Machine-learning estimates, not calculations

1. TiSi2 (Fddd), Mo_Si bound to a nearest-neighbour Si vacancy, C54: surrogate r2SCAN activation energy for migration 1.6 eV
2. bixbyite In2O3, Li_In-Sc_In complex: surrogate HSE06 charge-conserving binding energy for Li_In(-1) + Sc_In(0) → Li_In–Sc_In(-1) 0.29 eV
3. 3C-SiC, N on Si's site next to S on C's site: ML-HSE06 binding energy (attraction positive) for N_Si(+1) + S_C(+2) → N_Si–S_C(+3) -0.65 eV
4. monoclinic HfO2, Ni_Hf-Si_O complex: ML-HSE06 (remark: shallow levels aren't counted) +4/+2 transition level relative to the CBM (downward) 3.59 eV